# Approximate values from a learned model for known or invented materials

Mn$_5$Zn$_{21}$Ga$_{17}$Ni$_{28}$ in Cmmm was studied in ML-r2SCAN, where its reflectance at 550 nm equals 51.8 %.
Within ML-r2SCAN, CoNiZnSn in F$\bar{4}$3m is found to have a reflectance at 550 nm of 46.7 %.